Surrogate-model predictions

Crystal, System, Functional, Binding energy E_b (positive = bound) for Cu_Hf^2- + N_i^+ -> (Cu_Hf–N_i)^- [eV]
m-HfO2, (Cu_Hf + N_i) complex, ML-HSE06, 2.23